Source of all values: a machine-learned model estimating the named method's output, not calculations or measurements. Some random noise has been added.

Estimated HSE06 | Ge containing an extra C atom between lattice sites attached to the MgV complex | interstitial binding energy (relative to the existing neutral cluster and a distant neutral interstitial, positive if bound) | 4.05 eV
If you need the defect binding energy (pair and separate parts all uncharged, positive means bound) for the V_Ge defect as a nearest neighbour of substitutional As on the Ge site in SiGe, ordered as zinc blende (the real alloy is random), estimated HSE06 gives 1.5 eV.
The estimated r2SCAN prediction for the interface segregation energy (referenced to the dopant inside the semiconductor, negative if the best interface site attracts it) of the Li/Si(111) heterointerface hosting N at an interstitial site (remark: an idealized interface) is -1.95 eV.
Modelling a substitutional In atom paired with a single Bi atom replacing Ge at nearest-neighbour distance in Ge (Fd-3m) with estimated HSE06, one finds that the neutral-pair binding energy (positive when the pair is more stable than its separate neutral parts) is about 1.2 eV.
Evaluating the interface segregation energy (lowest-energy interface site minus semiconductor bulk site) for the In-on-Si substitution placed at the Zr5Ge3 (Mn5Si3 type)-on-Si(001) interface (remark: an idealized interface) with estimated r2SCAN gives about -2.7 eV.
Going by estimated r2SCAN, the best-site segregation energy (interface minus semiconductor interior) for the Fe_i defect at the buried interface of PtSn-covered Si(110) (remark: an idealized interface) should be -1.91 eV.
Estimated r2SCAN | an interface between Be and SiGe(001) containing the C_Si substitutional defect (remark: an idealized interface) | dopant segregation energy (best interface site relative to the semiconductor interior, negative if the interface is preferred) | about -0.38 eV
What does estimated r2SCAN give for the interface segregation energy of the Mo/Ge(111) heterointerface hosting Sn on the Ge sublattice (remark: an idealized interface)? -0.1 eV.
Within estimated HSE06, the incremental interstitial binding energy for the defect in germanium made by adding the Co_i defect to a dopant-vacancy complex of composition Bi4V (remark: all defects neutral) comes to 0.9 eV.
Here the segregation energy (negative when the best interface site is more stable than a site inside the semiconductor) for a substitutional As atom at the interface of SiGe(110) with an overlayer of YSb (rock salt) (remark: an idealized interface) is given by estimated r2SCAN as -1.5 eV.
The estimated r2SCAN value of the interfacial work of separation for Cu(111) deposited over 4.9 atoms/nm² of O on rutile-type SnO2(101) (remark: not checked against measurements) is 1.6 J/m2.
Our estimated r2SCAN+rVV10 estimate of the film-substrate work of separation (including relaxation, with the impurity remaining on the surface where it is more stable) for Bi(0001) on TiSi2(010) (C49 structure) with N at a coverage of 2.00 ML where the two meet (remark: this method has passed no lab check, and failed one on pairs that react) is about 0.5 J/m2.
Next is Au at a site normally held by Ge immediately neighbouring an interstitial Co atom in SiGe, ordered as zinc blende (the real alloy is random), where estimated HSE06 puts the neutral binding energy (referenced to the two isolated neutral defects, positive if pairing is favoured) at 0.9 eV.
For one Se atom in place of a host Ge atom in the interfacial region of Ni2Si/Ge(001) (remark: an idealized interface), estimated r2SCAN gives the segregation energy (dopant energy at the best interface site minus that inside the semiconductor) as -2.3 eV.
Estimated r2SCAN best-site segregation energy (interface minus semiconductor interior) for one Ti atom in an interstitial position at the Si(001) face beneath a layer of CuAl (remark: an idealized interface): -2.1 eV.
